# A fitted model's guesses

Si6Ge12P8H3N4F9 [P2_1/c]; ML-r²SCAN+rVV10; hole eff. mass 0.7 mₑ
N10H8O5 [R-3m]; ML-r²SCAN+rVV10; hole eff. mass 10 mₑ